{"compound": "MoCuZnTa2Pr3", "space_group": "P3m1, no. 156", "method": "ML-DFT (r2SCAN)", "elastic constant (C11) [GPa]": 137}
{"compound": "AlSeF", "space_group": "R3m, no. 160", "method": "ML-DFT (r2SCAN)", "electron mass (along c) [m_e]": 0.67}
{"compound": "Ca5(AsO4)3", "space_group": "P63/m", "method": "ML-DFT (r2SCAN)", "absorption of a small sphere in water (400 to 700 nm) [μm²/μm³]": 1.89}
{"compound": "rhombohedral NaLuS2(10-14) with a cubic KMgF3(100) overlayer", "method": "ML-r²SCAN+rVV10", "shortest distance across [Å]": 2.31}
{"compound": "SrSeO3", "space_group": "P1, no. 1", "method": "ML-r²SCAN shifted to the HSE06 gap", "Abbe number": 41.4}
{"compound": "Tl2USb2Se6", "space_group": "C2/m", "method": "ML-hybrid DFT (HSE06)", "estimated least direct gap [eV]": 1.66}
{"compound": "NiN2H6Br", "space_group": "C2/c, no. 15", "method": "ML-r²SCAN+rVV10 shifted to the HSE06 gap", "birefringence at 589 nm": 0.114}
{"compound": "Ru2GaBa6O12", "space_group": "C2/m, no. 12", "system": "at 300 K", "method": "ML-DFT (r2SCAN)", "lattice thermal diffusivity [mm²/s]": 1.61}